Estimated by a model fitted to DFT

## orthorhombic NdGaO3(001)/cubic NaCl(110) interface
ML-estimated r2SCAN+rVV10 results
work of separation: 1.03 J m-2

## cubic CoSi(111)/rhombohedral PtTe(0001) interface
ML-estimated r2SCAN+rVV10 results
work of separation: 1.81 J m-2

## tetragonal BaTiO3(100)/orthorhombic La2TiO5(100) interface
ML-estimated r2SCAN+rVV10 results
work of separation: 2.06 J m-2

## Pnma ZrPtGe(001) on Pna21 MgGeN2(100)
ML-estimated r2SCAN+rVV10 results
remark: this method failed a lab check: work of separation
work of separation: 2.23 J m-2

## P-421c Pd4Se(100) on P63/mmc Ru(10-10)
ML-estimated r2SCAN+rVV10 results
work of separation: 4.13 J m-2

## Fm-3m Pt(100) on P4/mmm K2PdCl4(100)
ML-estimated r2SCAN+rVV10 results
remark: this method failed a lab check: work of separation
work of separation: 0.28 J m-2

## η′-Cu6Sn5(001)/cubic TmAu(110) interface
ML-estimated r2SCAN+rVV10 results
work of separation: 2.22 J m-2

## cubic CuCl(100)/orthorhombic Sb2S3(100) interface
ML-estimated r2SCAN+rVV10 results
work of separation: 0.45 J m-2

## rock-salt GdSb(100)/D03 Fe3Al(110) interface
ML-estimated r2SCAN+rVV10 results
work of separation: 2.23 J m-2

## tetragonal K2HgO2(001)/orthorhombic BaCeO3(010) interface
ML-estimated r2SCAN+rVV10 results
work of separation: 0.83 J m-2

## Fm-3m SrPo(100) on P4/nmm SnO(001)
ML-estimated r2SCAN+rVV10 results
work of separation: 0.32 J m-2

## K(110)/ZrO2(111) (baddeleyite structure)
ML-estimated r2SCAN+rVV10 results
remark: this method failed a lab check: a work of adhesion's change between two substrates
work of separation: 0.56 J m-2

## MoSi2-type TaNi2(001)/rhombohedral Ni3Se2(10-11) interface
ML-estimated r2SCAN+rVV10 results
work of separation: 2.58 J m-2

## trigonal CaMg2Bi2(0001)/orthorhombic SrCaGe(001) interface
ML-estimated r2SCAN+rVV10 results
work of separation: 1.23 J m-2

## orthorhombic YSi(010)/cubic Mg2Ge(111) interface
ML-estimated r2SCAN+rVV10 results
remark: this method failed a lab check: work of separation
work of separation: 1.44 J m-2

## CuAu(101)/BaO(110) (rock salt structure)
ML-estimated r2SCAN+rVV10 results
remark: this method failed a lab check: a work of adhesion's change between two substrates
work of separation: 0.99 J m-2

## Pnma NiGe(001) on Pm-3m CoGa(110)
ML-estimated r2SCAN+rVV10 results
work of separation: 2.46 J m-2

## Fm-3m Pt(111) on Fm-3m YH2(110)
ML-estimated r2SCAN+rVV10 results
work of separation: 3.09 J m-2

## Sc(0001)/YTaO4(−111) (M′-fergusonite structure)
ML-estimated r2SCAN+rVV10 results
remark: this method failed a lab check: a work of adhesion's change between two substrates
work of separation: 2.15 J m-2

## L12 VIr3(100)/monoclinic Pt3Si(10-1) interface
ML-estimated r2SCAN+rVV10 results
work of separation: 4.75 J m-2

## hexagonal PtSb(10-10)/rhombohedral B(11-20) interface
ML-estimated r2SCAN+rVV10 results
remark: this method failed a lab check: work of separation
work of separation: 2.06 J m-2

## C2/c Ta2O5(100) on Fm-3m Mg2Sn(111)
ML-estimated r2SCAN+rVV10 results
work of separation: 0.87 J m-2

## orthorhombic AuSn4(010)/rhombohedral LiRhO2(10-14) interface
ML-estimated r2SCAN+rVV10 results
remark: this method failed a lab check: work of separation
work of separation: 1.39 J m-2

## cubic CoSi2(111)/orthorhombic Ni3B(001) interface
ML-estimated r2SCAN+rVV10 results
work of separation: 4.02 J m-2

## TaN(10-10) (P-62m)/bcc Na(111) interface
ML-estimated r2SCAN+rVV10 results
work of separation: 1.91 J m-2

## fcc Rh(100)/tetragonal KInTe2(110) interface
ML-estimated r2SCAN+rVV10 results
remark: this method failed a lab check: work of separation
work of separation: 2.15 J m-2

## Pm-3m HfIr3(111) on Cmcm VB(010)
ML-estimated r2SCAN+rVV10 results
work of separation: 5.32 J m-2

## cubic ZrRu(100)/cubic LuMg(110) interface
ML-estimated r2SCAN+rVV10 results
work of separation: 4.44 J m-2

## monoclinic Y2Si2O7(010)/rhombohedral Al4C3(0001) interface
ML-estimated r2SCAN+rVV10 results
work of separation: 1.15 J m-2

## fcc Ag(111)/orthorhombic IrSi(101) interface
ML-estimated r2SCAN+rVV10 results
work of separation: 2.32 J m-2

## cubic TaN(100)/tetragonal HfSiS(001) interface
ML-estimated r2SCAN+rVV10 results
work of separation: 1.34 J m-2

## P63/mcm Zr5Si3(10-10) on Fm-3m BaO(100)
ML-estimated r2SCAN+rVV10 results
remark: this method failed a lab check: work of separation
work of separation: 1.69 J m-2